Read every value below as a machine-learned estimate of what the stated method would give, not as a calculation or measurement. Some random noise has been added.

The entry for a layer of Ag(111) on a substrate of TaN(001) (rock salt structure) with S at 2.8 atoms per nm² sandwiched between them (remark: not checked against measurements) records the ML-estimated r2SCAN interfacial work of separation (both surfaces relaxed, impurity retained by the one that binds it more strongly) as about 0.8 J/m2.
Here the film-substrate work of separation (including relaxation, with the impurity remaining on the surface where it is more stable) for the Ba(110)/TaN-ended ε-Fe2N-type Ta2N(10-11) interface after the addition of O at 2.8 atoms per nm² (remark: this method has passed no lab check, and failed one on pairs that react) is given by ML-estimated r2SCAN+rVV10 as about 1.62 J/m².
The table lists the ML-estimated r2SCAN interfacial work of separation (both surfaces relaxed, impurity retained by the one that binds it more strongly) for the CuAu(101)-on-Ni2Si(210) (Co2Si structure) interface carrying 12.1 F atoms per square nanometre (remark: not checked against measurements) as 0.0 J/m².
Based on ML-estimated r2SCAN, the relaxed film-substrate work of separation for the Co(0001)/Y2SiO5(-111) (X2 oxyorthosilicate structure) interface with 0.44 ML of H (remark: not checked against measurements) is estimated at 0.62 J/m2.
In the ML-estimated r2SCAN description of the Nb(110)/rock salt-type HfN(110) interface with an amount of Zr equivalent to 0.45 ML (remark: not checked against measurements), the relaxed film-substrate work of separation is about 3.0 J/m2.
When TiN(001) bonded to ZrO2(210) (polar orthorhombic hafnia structure) with 1/3 ML of Ti in between (remark: this method failed a lab check: a work of adhesion's change between two substrates) is treated with ML-estimated r2SCAN+rVV10, the relaxed separation energy per unit area is 3.3 J/m2.
The predicted relaxed film-substrate work of separation for an overlayer of Au(001) on HfO2(111) (baddeleyite structure) with 3.1 atoms of B per square nanometre at the buried interface (remark: not checked against measurements), using ML-estimated r2SCAN, is 0.78 J/m².
When In(101) on Mo-ended SrMoO3(001) (cubic perovskite structure) with 3/4 ML of C where the two meet (remark: this method has passed no lab check, and failed one on pairs that react) is treated with ML-estimated r2SCAN+rVV10, the work of separation (relaxed, with the impurity staying on whichever surface gives the lower energy) is 0.78 J/m2.
The ML-estimated r2SCAN functional places the work of adhesion (energy per area to part the interface into relaxed surfaces, leaving the impurity where the energy is lower) for a film of Sn(100) on rock salt-type VC(001) with an amount of Cr equivalent to 1 ML at the interface (remark: not checked against measurements) at 2.6 J/m².
Using ML-estimated r2SCAN, we find that the relaxed work of separation (cost per unit area of detaching the film, with the impurity on the more favourable face) for Pd(001)/W-ended CuAl2-type W2B(001) with 9.7e14 atoms/cm² of C between film and substrate (remark: not checked against measurements) is 3.0 J/m².
System: MoN(10-11) (δ-MoN structure) covered first with 0.65 ML of O and then with Rh(111) (remark: this method has passed no lab check, and failed one on pairs that react); functional: ML-estimated r2SCAN+rVV10; relaxed adhesion energy (work per area to split the interface, minimized over which surface keeps the impurity): 1.1 J/m².
Question: For TiN(001)/SiC(110) (zinc blende structure) with an amount of Zr equivalent to 0.33 ML between film and substrate (remark: not checked against measurements), what is the relaxed separation work in ML-estimated r2SCAN? Answer: 2.19 J/m2.
Within the ML-estimated r2SCAN+rVV10 approximation, the interfacial work of separation (both surfaces relaxed, impurity retained by the one that binds it more strongly) for 4H-type SiC(11-20) covered first with 5.6e14 atoms/cm² of B and then with Al3Sc(111) (remark: this method failed its lab check) takes the value about 2.60 J/m².
For a system consisting of a film of AgMg(110) on CoSi2(111) (fluorite structure) with Mg at an areal density of 8.2 nm^-2 at the interface (remark: this method has passed no lab check, and failed one on pairs that react), the ML-estimated r2SCAN+rVV10 separation energy per unit area (after relaxation, impurity kept on the side that minimizes the energy) is 2.10 J/m2.
The ML-estimated r2SCAN prediction for the relaxed work of separation (cost per unit area of detaching the film, with the impurity on the more favourable face) of the Cu(111)/Li2SiO3(100) (lithium metasilicate structure) interface with C at a dose of 5.4e14 cm^-2 (remark: not checked against measurements) is about 0.23 J/m2.
For reference, the ML-estimated r2SCAN+rVV10 impurity-modified work of separation for Sb(0001) deposited over 9.0 atoms/nm² of S on ZnO(10-10) (wurtzite structure) (remark: this method failed a lab check: a work of adhesion's change between two substrates) is 0.5 J/m².
